Machine-learning estimates, not calculations

ML-r2SCAN+rVV10 gives a film of Chevrel-phase Mo3Te4 (10-11) on tetragonal molybdenum dioxide (001) an ideal work of separation of 1.14 J m⁻². ML-r2SCAN+rVV10 predicts that a film of rhombohedral Zr3O (10-11) on cubic SrPd2 (100) has an ideal work of separation of 2.94 J m⁻². ML-r2SCAN+rVV10 gives the graphite-structured carbon (0001)/vanadium (110) interface (remark: this method failed its lab check) an ideal work of separation of 1.75 J m⁻². ML-r2SCAN+rVV10 gives a film of rhombohedral HgIn (10-14) on monoclinic Co2Al9 (001) an ideal work of separation of 1.74 J m⁻². ML-r2SCAN+rVV10 gives a film of tetragonal Ta3B2 (111) on monoclinic yttrium disilicate (010) (remark: this method failed a lab check: work of separation) an ideal work of separation of 1.59 J m⁻². ML-r2SCAN+rVV10 gives a film of pyrochlore bismuth ruthenate (111) on hexagonal CaAgP (10-10) (remark: this method failed a lab check: work of separation) an ideal work of separation of 1.98 J m⁻². ML-r2SCAN+rVV10 predicts that a film of fcc platinum (110) on tetragonal bismuth oxybromide (001) (remark: this method failed a lab check: work of separation) has an ideal work of separation of 0.75 J m⁻². ML-r2SCAN+rVV10 predicts that a film of rhombohedral RbHoSe2 (0001) on cubic gallium arsenide (110) has an ideal work of separation of 0.19 J m⁻². ML-r2SCAN+rVV10 predicts that a film of tetragonal Ca4Sb2O (001) on cubic calcium telluride (100) has an ideal work of separation of 0.92 J m⁻². ML-r2SCAN+rVV10 gives a film of tetragonal bismuth oxybromide (001) on cubic lithium sulfide (110) an ideal work of separation of 0.31 J m⁻². ML-r2SCAN+rVV10 predicts that P63/mmc RhTe(10-10) on P-4m2 AlInAs2(112) [zincblende (110)] (remark: this method failed a lab check: work of separation) has an ideal work of separation of 1.12 J m⁻².